# Values estimated by a neural network for materials that may not exist

Calculations on glassy arsenic-tellurium-sulfur (31 at.% As, 49 at.% Te and 20 at.% S) with ML-r2SCAN+rVV10 (remark: a learned potential made the glass) yield a dens. of 4.9 g/cm^3.